Ru(10-11)/monolayer WSe₂; ML-r²SCAN+rVV10; unrelaxed W_sep: 1.33 J m-2
rhombohedral LiY₂AsO₆ (R3); ML-HSE06; predicted E_gap: 5.70 eV
P63/mmc Zr3Al3C5(0001) on R-3m MgCN2(01-12); ML-r²SCAN+rVV10 with HSE06 band edges (remark: this method failed a lab check); n-type barrier height: 1.44 eV
tetragonal Rb₆SeI₄ (P4/mnc); ML-HSE06; high-frequency dielectric constant: 2.83
Li3LaY2Se6 (C2/m); ML-r²SCAN; CBM effective mass: 0.52 m_e
K4Na4Al2O7 (P2/c), neutral O vacancy, O-rich; ML-r²SCAN; formation enthalpy: 5.98 eV
tetragonal ZnCdTe₂ (P-4m2), cadmium vacancy diffusion, ion charge: 2, path: the easiest; ML-r²SCAN+rVV10 on a learned potential's paths; migration barrier Em: 1.05 eV
LaPt/a-HfO₂, with 4.5 interfacial O atoms per nm²; ML-r²SCAN (remark: a learned potential made the glass); rigid work of separation: 3.35 J m-2
monoclinic ScTa₅Zn₃SiIr (P2₁/m), neutral Vac_Ta defect, Ta-rich; ML-r²SCAN; formation enthalpy: 2.31 eV
Si-Al-Zr-B-O-N glass (cation ratio Si:Al:Zr:B = 57:33:8:2, N/(N+O) = 0.46); ML-r²SCAN with HSE06's shift (remark: a learned potential made the glass; this method failed a lab check); predicted Tauc gap energy ET: 4.02 eV
Mn2(SO3)(OH)2 (Cmcm), at 300 K; ML-r²SCAN+U; κ_lat without phonon-isotope scattering: 2.96 W/mK
AlSn2O6 (P42/mnm), (110) surface; ML-r²SCAN; ΔE_ads(CO) at the r²SCAN level: -1.32 eV
monoclinic Na₂Cu₂USe₄ (C2/m); ML-r²SCAN+D4; G-modulus: 20.1 GPa
Mg(0001) on W2B(101) (CuAl2 structure); ML-r²SCAN+rVV10 (remark: this method failed a lab check); ideal work of separation: 2.88 J m-2
KErS₂(0001) with a V₃Sn(111) overlayer; ML-r²SCAN+rVV10 (remark: this method failed a lab check); ideal work of separation: 0.34 J m-2
monoclinic LaY₃TaN₅ (C2/m), neutral Vac_N defect, N-rich; ML-r²SCAN; formation enthalpy: 3.81 eV
crystalline Nb3ScN4 on amorphous HfO2 with 2 O/nm² between them; ML-r²SCAN (remark: a learned potential made the glass; this method failed a lab check); effective gate work function φm,eff: 4.40 eV
orthorhombic Sr₂Nb₂O₇ (strontium pyroniobate) (Cmcm), (100) face, from the bulk band edges; ML-r²SCAN; IP: 5.52 eV
(110) tetragonal Cd₁₄SnTe₁₆ surface (P-42m); ML-r²SCAN+rVV10; surface formation energy: 0.38 J m-2
hexagonal SeO₃ (selenium(VI) oxide) (P6mm); ML-r²SCAN; enthalpy of formation: -0.35 eV atom⁻¹
orthorhombic Hf₄GaC₂ (Cmcm); ML-r²SCAN; predicted E_gap: 0.00 eV
Ge–Te–Se–S glass (27 at.% Ge, 33 at.% Te, 16 at.% Se and 24 at.% S); an ML model of a learned potential; dens.: 4.19 g/cm3
cubic Dy₂HgS₄ (I-43m); ML-r²SCAN+rVV10; compression modulus: 75 GPa
Mg–As–Se–S glass (18 at.% Mg, 12 at.% As, 4 at.% Se and 66 at.% S); ML-r²SCAN (remark: a learned potential made the glass); static dielectric constant ε0: 8.1